Task: estimate the ML-r2SCAN+rVV10 result for amorphous Ta42Si39La19 oxide (remark: a learned potential made the glass).
Answer: formation energy relative to the pure elements -3.2 eV/atom

Task: estimate the ML-r2SCAN+rVV10 result for amorphous S₇₅Ge₂₅ (remark: a learned potential made the glass).
Answer: formation energy relative to the pure elements -0.2 eV/atom

Q: What does ML-r2SCAN+rVV10 give for amorphous GeO₂–TeO₂ (74 mol% GeO₂, 26 mol% TeO₂) (remark: a learned potential made the glass)?
A: The formation energy relative to the pure elements is -1.5 eV/atom.

Task: estimate the ML-r2SCAN+rVV10 result for amorphous (ZnO)₀.₇₅₁(HfO₂)₀.₁₉(Ga₂O₃)₀.₀₅₈ (remark: a learned potential made the glass).
Answer: formation energy relative to the pure elements -2.1 eV/atom

Task: estimate the ML-r2SCAN+rVV10 result for amorphous (SiO₂)₀.₈₅₇(B₂O₃)₀.₁₀₉(Al₂O₃)₀.₀₃₄ (remark: a learned potential made the glass).
Answer: formation energy relative to the pure elements -2.9 eV/atom

Task: estimate the ML-r2SCAN+rVV10 result for amorphous Ti₁₃Te₄₂S₄₅ (at.%) (remark: a learned potential made the glass).
Answer: formation energy relative to the pure elements -0.3 eV/atom

Task: estimate the ML-r2SCAN+rVV10 result for amorphous Ga₃₃Ge₁₃Te₄Se₅₀ (at.%) (remark: a learned potential made the glass).
Answer: formation energy relative to the pure elements -0.5 eV/atom

Task: estimate the ML-r2SCAN+rVV10 result for amorphous (SiO₂)₀.₅₃₁(TiO₂)₀.₃₇₈(ZrO₂)₀.₀₇₁(Ta₂O₅)₀.₀₂ (remark: a learned potential made the glass).
Answer: formation energy relative to the pure elements -3.1 eV/atom

Task: estimate the ML-r2SCAN+rVV10 result for amorphous Sn46Co39Hf10S5 oxide (remark: a learned potential made the glass).
Answer: formation energy relative to the pure elements -2.0 eV/atom

Q: What does ML-r2SCAN+rVV10 give for amorphous (HfO₂)₀.₆₇₅(Lu₂O₃)₀.₂₅₂(Al₂O₃)₀.₀₇₃ (remark: a learned potential made the glass)?
A: The formation energy relative to the pure elements is -3.7 eV/atom.

Q: What does ML-r²SCAN give for amorphous Cu₅₄Fe₃₈B₈ (at.%) (remark: a learned potential made the glass)?
A: The formation energy relative to the pure elements is 0.2 eV/atom.

Q: What does ML-r2SCAN+rVV10 give for amorphous (SiO₂)₀.₆₁₆(BaO)₀.₃₀₃(B₂O₃)₀.₀₈₁ (remark: a learned potential made the glass)?
A: The formation energy relative to the pure elements is -3.0 eV/atom.

Task: estimate the ML-r2SCAN+rVV10 result for amorphous (Ta₂O₅)₀.₂₈₇(Y₂O₃)₀.₂₆₄(GeO₂)₀.₄₅ (remark: a learned potential made the glass).
Answer: formation energy relative to the pure elements -3.0 eV/atom

Task: estimate the ML-r2SCAN+rVV10 result for amorphous Bi₂₉Si₁₈Te₅₃ (at.%) (remark: a learned potential made the glass).
Answer: formation energy relative to the pure elements 0.0 eV/atom

Task: estimate the ML-r²SCAN result for amorphous Co₈₄Mo₅B₁₁ (at.%) (remark: a learned potential made the glass).
Answer: formation energy relative to the pure elements 0.1 eV/atom

Task: estimate the ML-r2SCAN+rVV10 result for amorphous Ge₂₃As₄₃Te₃₄ (at.%) (remark: a learned potential made the glass).
Answer: formation energy relative to the pure elements 0.1 eV/atom

Task: estimate the ML-r2SCAN+rVV10 result for amorphous Ge₁₇Sb₁₈Te₆₅ (at.%) (remark: a learned potential made the glass).
Answer: formation energy relative to the pure elements 0.0 eV/atom

Task: estimate the ML-r2SCAN+rVV10 result for amorphous Nb52Pb48 oxide (remark: a learned potential made the glass).
Answer: formation energy relative to the pure elements -2.4 eV/atom

Q: What does ML-r2SCAN+rVV10 give for amorphous C₅₄Te₄₆ (at.%, 2.513 g/cm3) (remark: a learned potential made the glass)?
A: The formation energy relative to the pure elements is 0.4 eV/atom.

Task: estimate the ML-r2SCAN+rVV10 result for amorphous (SiO₂)₀.₈₈₂(CaO)₀.₀₉₂(B₂O₃)₀.₀₂₆ (remark: a learned potential made the glass).
Answer: formation energy relative to the pure elements -3.0 eV/atom

Q: What does ML-r²SCAN give for amorphous W₇₃B₂₂P₅ (at.%) (remark: a learned potential made the glass)?
A: The formation energy relative to the pure elements is 0.2 eV/atom.

Task: estimate the ML-r2SCAN+rVV10 result for amorphous Ge₃₄As₁₅Te₅₁ (at.%) (remark: a learned potential made the glass).
Answer: formation energy relative to the pure elements 0.1 eV/atom

Q: What does ML-r2SCAN+rVV10 give for amorphous (SiO₂)₀.₇₇₁(MgO)₀.₁₈₈(Nb₂O₅)₀.₀₄₂ (remark: a learned potential made the glass)?
A: The formation energy relative to the pure elements is -2.9 eV/atom.

Q: What does ML-r²SCAN give for amorphous Fe₄₂Co₄₀B₉N₉ (at.%) (remark: a learned potential made the glass)?
A: The formation energy relative to the pure elements is 0.0 eV/atom.